# A fitted model's guesses for possibly hypothetical materials (not calculations)

tetragonal La3IrO6 [P4/nmm, no. 129], point defect Pt_{i} by ML-r2SCAN, against HSE06's band edges → depth ΔE of the deepest defect level from the closer of E_c and E_v 1.16 eV